Surrogate-model predictions

- InP (F-43m), interstitial N atoms carrying total charge -1, zinc-blende: estimated r2SCAN migration barrier 1.55 eV
- SiGe (F-43m), C interstitial in charge state -2, ordered zinc-blende: surrogate r2SCAN diffusion barrier 0.81 eV
- GaSb, interstitially diffusing S carrying total charge 0, zinc-blende: ML-predicted r2SCAN energy barrier for diffusion (excluding formation) 0.82 eV
- SiC (P63mc), mobile interstitial As with charge +1, 4H: ML-predicted r2SCAN migration barrier 2.28 eV
- BAs (F-43m), interstitial Cu diffusion, zinc-blende, charge +2: ML-r2SCAN migration barrier 1.39 eV
- Si, C_i carrying total charge +2, diamond-cubic: surrogate r2SCAN diffusion barrier 0.79 eV
- ZnTe (F-43m), Se migration by the vacancy mechanism, zinc-blende, on Te's site, paired with a vacancy of Te, charge +1: surrogate r2SCAN migration energy 1.77 eV
- GaAs (F-43m), +2 state of mobile interstitial Ta, zinc-blende: ML-estimated r2SCAN migration enthalpy 1.82 eV
- Ge (Fd-3m), Mo migration by the interstitial mechanism, diamond-cubic, charge +2: estimated r2SCAN activation energy for migration 0.99 eV
- β-Si3N4, Bi_int in the 0 charge state: ML-predicted HSE06 migration barrier 0.31 eV
- Ga2O3 (C2/m), mobile interstitial Mo [+3], β-phase: ML-predicted r2SCAN migration barrier 1.38 eV
- zinc-blende GaP, migration of the vanadium interstitial, net charge 0: surrogate HSE06 migration barrier 1.13 eV
- WS2 (P63/mmc), interstitial Si diffusion, bulk 2H, charge 0: surrogate HSE06 migration enthalpy 0.91 eV
- TaN, Li_Ta with a neighbouring V_Ta, WC-type: ML-estimated r2SCAN migration barrier 2.9 eV
- HfO2, diffusing N interstitials carrying total charge +3, monoclinic: ML-HSE06 migration energy 1.9 eV
- Ti (P63/mmc), P on the Ti site paired with a Ti vacancy, hcp: surrogate r2SCAN energy barrier for diffusion (excluding formation) 1.22 eV